N on Te's site in MgSiSnTe3O10 in Pbcn was studied in ML-HSE (remark: further charges may be stable), where its (-1/0) CTL above the VBM equals 1.08 eV.
Within ML-r2SCAN with HSE06 band edges, Inᵢ in Sr₃ScInSb₄ (strontium scandium indium antimonide) in C2 (remark: further charges may be stable) is found to have a (-1/0) CTL above the VBM of 1.01 eV.
Within ML-r2SCAN+rVV10 with HSE06 band edges, O_N in C₁₀H₁₀N₂S₆Zn in C2/c (remark: further charges may be stable) is found to have a (-1/0) CTL above the VBM of 2.55 eV.
C_O in PbZrHfSrO₆ in Iba2 was studied in ML-HSE (remark: further charges may be stable), where its (-1/0) CTL above the VBM equals 2.07 eV.
V_F in InBr₂F in Immm was studied in ML-DD-RSH-CAM (remark: further charges may be stable), where its (-1/0) CTL above the VBM equals 4.28 eV.
Within ML-HSE, Si_Ga in digallium tritelluride in Cc (remark: further charges may be stable) is found to have a (-1/0) CTL above the VBM of 1.16 eV.
V_Mg in MgBa₄Si₂N₆ in Fddd was studied in ML-HSE (remark: further charges may be stable), where its (-1/0) CTL above the VBM equals 0.74 eV.
Within ML-r2SCAN+rVV10 with HSE06 band edges, C_Sb in indium(III) antimonide in P6₃mc (remark: further charges may be stable) is found to have a (-1/0) CTL above the VBM of 0.02 eV.